Machine-learning estimates, not calculations

surrogate HSE predicts that a W substitutional on Hf next to Mn in an interstitial position (W$_{\mathrm{Hf}}$–Mn$_{\mathrm{i}}$) in polar orthorhombic hafnium dioxide (space group Pca2$_{1}$) has a binding energy for neutral pair from neutral constituents (> 0 is attractive) of 0.66 eV.

ML-predicted HSE gives C in an interstitial position next to Cu in an interstitial position (C$_{\mathrm{i}}$–Cu$_{\mathrm{i}}$) in diamond cubic silicon (space group Fd$\bar{3}$m) a binding energy for (C$_{\mathrm{i}}$-Cu$_{\mathrm{i}}$)$^{0}$ formed from C$_{\mathrm{i}}^{-}$ + Cu$_{\mathrm{i}}^{+}$ (> 0 is attractive) of 1.38 eV.

ML-estimated HSE gives a gallium divacancy (V$_{\mathrm{Ga}}$–V$_{\mathrm{Ga}}$) in CuAu-I ordered In$_{0.5}$Ga$_{0.5}$As (space group P$\bar{4}$m2) (ordered alloy phase) a binding energy for Fermi level at the conduction band minimum (> 0 is attractive) of -0.14 eV.

ML-estimated HSE gives Be in an interstitial position next to Li in an interstitial position (Be$_{\mathrm{i}}$–Li$_{\mathrm{i}}$) in alpha-quartz silicon dioxide (space group P3$_{2}$21) a binding energy for (Be$_{\mathrm{i}}$-Li$_{\mathrm{i}}$)$^{+}$ formed from Be$_{\mathrm{i}}^{0}$ + Li$_{\mathrm{i}}^{+}$ (> 0 is attractive) of 0.66 eV.

ML-HSE gives As on Al's site next to Y on Al's site in wurtzite AlN (space group P63mc) a binding energy for (As$_{\mathrm{Al}}$-Y$_{\mathrm{Al}}$)$^{2+}$ formed from As$_{\mathrm{Al}}^{2+}$ + Y$_{\mathrm{Al}}^{0}$ (> 0 is attractive) of 0.19 eV.

ML-HSE gives a C substitutional on O next to Cu in an interstitial position (C$_{\mathrm{O}}$–Cu$_{\mathrm{i}}$) in sapphire (aluminium oxide) a binding energy for neutral pair from neutral constituents (> 0 is attractive) of 5.65 eV.

ML-predicted HSE predicts that a Ga substitutional on O next to a W substitutional on Sc (Ga$_{\mathrm{O}}$–W$_{\mathrm{Sc}}$) in C-type scandium(III) oxide has a binding energy for (Ga$_{\mathrm{O}}$-W$_{\mathrm{Sc}}$)$^{+}$ formed from Ga$_{\mathrm{O}}^{0}$ + W$_{\mathrm{Sc}}^{+}$ (> 0 is attractive) of 2 eV.

estimated HSE gives a Cl substitutional on O next to Cu in an interstitial position (Cl$_{\mathrm{O}}$–Cu$_{\mathrm{i}}$) in argutite (germanium oxide) a binding energy for Fermi level at the conduction band minimum (> 0 is attractive) of 0.32 eV.